Estimates for ideal, clean interfaces

## SrSb2O6(10-12) with a Cs2PbCl6(100) overlayer
ML-r2SCAN+rVV10 results
W_sep: 0.34 J/m²

## P63/mmc BN(0001) on P-421m BaTe3(100)
ML-r2SCAN+rVV10 results
W_sep: 0.2 J/m²

## RbLuO2(0001) with a PtCoO2(0001) overlayer
ML-r2SCAN+rVV10 results
remark: this method failed a lab check: work of separation
W_sep: 1.45 J/m²

## Gd2BiO2(101) with a Hf2Te(001) overlayer
ML-r2SCAN+rVV10 results
W_sep: 1.2 J/m²

## CuCrO2(1-102) with a PbClF(001) overlayer
ML-r2SCAN+rVV10 results
W_sep: 0.6 J/m²

## BiFeO3(11-20) with a hexagonal NbN(10-11) overlayer
ML-r2SCAN+rVV10 results
remark: this method failed a lab check: work of separation
W_sep: 3.15 J/m²

## BaHCl(001) with a Li3TaO4(001) overlayer
ML-r2SCAN+rVV10 results
W_sep: 0.53 J/m²

## CaF2(110) with a Sb(0001) overlayer
ML-r2SCAN+rVV10 results
remark: this method failed a lab check: work of separation
W_sep: 0.26 J/m²

## tetragonal MoO2(100) with a CuAu(101) overlayer
ML-r2SCAN+rVV10 results
W_sep: 0.87 J/m²

## ZnP2(001) with an In(110) overlayer
ML-r2SCAN+rVV10 results
remark: this method failed a lab check: work of separation
W_sep: 0.74 J/m²

## film of Ni(001) on RhSi(001)
ML-r2SCAN+rVV10 results
remark: this method has passed no lab check, and failed one on pairs that react
W_sep: 3.79 J/m²

## Al2TiO5(010) with a FeBO3(10-14) overlayer
ML-r2SCAN+rVV10 results
W_sep: 0.81 J/m²

## Te(10-10) with a LaPb3(110) overlayer
ML-r2SCAN+rVV10 results
remark: this method failed a lab check: work of separation
W_sep: 1.27 J/m²

## ZnAl2O4(110) with a Ni3Se2(10-11) overlayer
ML-r2SCAN+rVV10 results
remark: this method failed a lab check: work of separation
W_sep: 0.9 J/m²

## TiO2(101) (I41/amd) with an Ir(111) overlayer
ML-r2SCAN+rVV10 results
remark: this method failed a lab check: work of separation
W_sep: 1.16 J/m²

## ZnIn2Te4(100) with a V(100) overlayer
ML-r2SCAN+rVV10 results
remark: this method failed a lab check: work of separation
W_sep: 1.95 J/m²

## Ru5Si3(110) with a LaH2(110) overlayer
ML-r2SCAN+rVV10 results
W_sep: 2.73 J/m²

## film of Mo(110) on RuO2(101)
ML-r2SCAN+rVV10 results
remark: this method has passed no lab check, and failed one on pairs that react
W_sep: 4.5 J/m²

## Fm-3m Cu(110) on Pmn21 AgCd2GaS4(100)
ML-r2SCAN+rVV10 results
remark: this method failed a lab check: work of separation
W_sep: 1.6 J/m²

## ZrS3(001) with a Cs2S(100) overlayer
ML-r2SCAN+rVV10 results
W_sep: 0.4 J/m²

## P63/mmc Ti2InN(0001) on I-42d CuGaTe2(103)
ML-r2SCAN+rVV10 results
remark: this method failed a lab check: work of separation
W_sep: 2.76 J/m²

## Ca3BN3(110) with a Hf2N2S(0001) overlayer
ML-r2SCAN+rVV10 results
W_sep: 1.47 J/m²

## P-62m TaN(10-10) on Ccce AuSn4(001)
ML-r2SCAN+rVV10 results
W_sep: 2.3 J/m²

## SnF4(001) with a KErS2(0001) overlayer
ML-r2SCAN+rVV10 results
W_sep: 0.34 J/m²

## TeO3(01-12) with a FePt(101) overlayer
ML-r2SCAN+rVV10 results
remark: this method failed a lab check: work of separation
W_sep: 2.45 J/m²

## Fe(110) with a CoB(110) overlayer
ML-r2SCAN+rVV10 results
W_sep: 4.62 J/m²

## Cmcm LaRh(001) on P-62m Pd2Si(0001)
ML-r2SCAN+rVV10 results
W_sep: 2.82 J/m²

## In4Te3(010) with a Mo2GaC(0001) overlayer
ML-r2SCAN+rVV10 results
remark: this method failed a lab check: work of separation
W_sep: 1.75 J/m²

## Sr2Si(100) with an YGa2(0001) overlayer
ML-r2SCAN+rVV10 results
remark: this method failed a lab check: work of separation
W_sep: 1.31 J/m²

## hexagonal NbN(10-11) with a SiTe2(01-11) overlayer
ML-r2SCAN+rVV10 results
W_sep: 2.56 J/m²

## ZnO(10-10) with a Cr5B3(112) overlayer
ML-r2SCAN+rVV10 results
remark: this method failed a lab check: work of separation
W_sep: 2.45 J/m²

## film of Sr(111) on CaWO4(001)
ML-r2SCAN+rVV10 results
remark: this method failed a lab check: a work of adhesion's change between two substrates
W_sep: 1.09 J/m²